Values estimated by a neural network for materials that may not exist (not first-principles results)

compound, space group, system, method, remark, result
Co2Si/Si(111) stack, -, -, ML-r2SCAN with HSE06 band edges, this method failed a lab check, φ_Bn 0.5 eV
Y7Mg3Ge8, P21, -, ML-DFT (r2SCAN), -, incompressibility 74 GPa
P6/mmm YSi2(10-10) on a P2_12_12_1 BaSiO3(001) substrate, -, -, ML-r2SCAN+rVV10 with HSE06 band edges, this method failed a lab check, φ_Bn 1.9 eV
HfSi2B12, Pnma, "(001) surface, from the bulk band edges", ML-DFT (r2SCAN), -, ionisation energy 5.4 eV
amorphous Ge58S42, -, -, ML-r2SCAN+D3, a learned potential made the glass, estimated E_g excluding tail states 1.4 eV
RhSn2/Ge(111) stack, -, -, ML-r2SCAN with HSE06 band edges, this method failed a lab check, φ_Bn 0.7 eV
(100) Hf4BSe3 surface, Pm-3m, -, an ML model of the study of adsorption in HSE06+D4 (starting from r2SCAN's structures), -, HSE06-D4 adsorption energy of CO -1.6 eV
YZnPO, R-3m, N on O's site, ML-hybrid DFT (HSE06), further charges may be stable, E(0/−) - E_VBM 0.0 eV
CCaFeSiN3, C2/m, -, ML-DFT (r2SCAN), -, "isotopically pure average lattice thermal conductivity at 300 K (r2SCAN, BTE) 7 W/m·K"
LaPd2Al2, I4/mmm, -, ML-DFT (r2SCAN), without LO-TO splitting, highest optical phonon frequency at Γ 291 cm⁻¹
P2_1/m Pt6Si5(001) on a Pca2_1 ZrO2(100) substrate, -, -, ML-r2SCAN+rVV10 with HSE06 band edges, this method failed a lab check, φ_Bn 1.3 eV
CoB2, P2_1/m, -, ML-DFT (r2SCAN), -, rigidity modulus 163 GPa
Bi6RuSe6O7, P-1, -, ML-hybrid DFT (HSE06), -, estimated VBM–CBM gap 1.0 eV
Ca2ZnP2, P63/mmc, at 300 K, ML-DFT (r2SCAN), -, lattice contribution to thermal conductivity in the isotopically pure limit 4 W/m·K
1L WSSe (S side down) on an Y(10-10) electrode, -, -, ML-r2SCAN+rVV10, -, rigid work of separation 2.6 J/m^2
(001) CrAlSi2 surface, Cmcm, -, ML-DFT (r2SCAN), -, E_vac − E_F 4.4 eV
(110) AgAlS2 surface, I-42d, -, ML-RPBE, -, N adsorption energy (RPBE) 1.7 eV
Zr12Al5HgAs9P9, P3m1, -, ML-DFT (r2SCAN), -, incompressibility 98 GPa
Cd3Ag7P42Rh14, Cmm2, -, ML-r2SCAN+rVV10, -, estimated VBM–CBM gap 0.0 eV
NbTe2/GaN(10-10) stack, -, -, ML-r2SCAN with HSE06 band edges, this method failed a lab check, φ_Bn 1.1 eV
(051) Ba2Ge3Si surface, Imm2, -, ML-DFT (r2SCAN), -, γ_surf 0.5 J/m^2
VHg4GeSe5, P-1, -, ML-hybrid DFT (HSE06), -, estimated VBM–CBM gap 0.5 eV
Y3O3N, P6_3/m, -, "ML-r2SCAN, quasi-harmonic to first order", -, r²SCAN orientation-averaged coefficient of linear thermal expansion at 300 K 7 ppm/°C
PdSr in contact with a-SiO2, -, -, ML-DFT (r2SCAN), a learned potential made the glass, unrelaxed work of adhesion 1.8 J/m^2
Mg3GeBiAs3, P-4m2, -, ML-r2SCAN+rVV10, -, rigidity modulus 19 GPa
KScSe2, P6_3/mmc, "Sc monovacancy, at the chemical potential limit most favorable to the defect", ML-r2SCAN with HSE06 band edges, further charges may be stable, formation energy for E_F in the middle of the band gap 1.6 eV
Na4Nb2S11, C2, S vacancy, ML-r2SCAN+rVV10 with HSE06 band edges, further charges may be stable, E(0/−) - E_VBM 2.0 eV
Ba3Ti4Ni9O20, Cm, -, ML-hybrid DFT (HSE06), -, high-frequency dielectric constant 4.6
P4_2/mnm TaO2(110)/P4/nmm Ta2Se(001) interface, -, -, ML-r2SCAN+rVV10, this method failed a lab check, work of interfacial separation 0.5 J/m^2
(111) Sc3GeSi5 surface, Cmcm, -, ML-DFT-PBEsol, -, γ_surf 1.3 J/m^2
I-42d ZnGeP2(110) on Fm-3m Ba2MgWO6(110), -, -, ML-r2SCAN+rVV10, this method failed a lab check, work of interfacial separation 1.0 J/m^2
C10H10Cl2As6O2Co, P2_1/m, -, ML-r2SCAN+rVV10, -, effective mass of a hole (m*_h) 6 m_e